Properties predicted by machine learning for possibly hypothetical materials (not calculations):

ML-r2SCAN with HSE06 band edges gives the PtIn$_{2}$/CdTe(001) contact (remark: this method failed a lab check) an n-type Schottky barrier height of 0.33 eV.